{"compound": "rhombohedral Sc2 Se2 Te4 Tl3 Y1", "space_group": "R3m", "method": "ML-r2SCAN+rVV10", "hole effective mass [mₑ]": 0.256}
{"compound": "a-Al–Si–Ca–O–N (26.4 at.% Al, 9.5 at.% Si, 5.4 at.% Ca, 48.8 at.% O and 10 at.% N)", "method": "ML-r²SCAN", "remark": "a learned potential made the glass", "static dielectric constant ε0": 8.6}
{"compound": "orthorhombic Au1 Pt3 Sb2", "space_group": "Cmcm", "system": "(130)-oriented surface", "method": "ML-r²SCAN", "work function φ [eV]": 4.79}
{"compound": "tetragonal Gd1 K1 Na1 Nb1 O5", "space_group": "P4/nmm", "system": "(001)-oriented surface, from the bulk band edges", "method": "ML-HSE", "valence band maximum below the vacuum level [eV]": 4.77}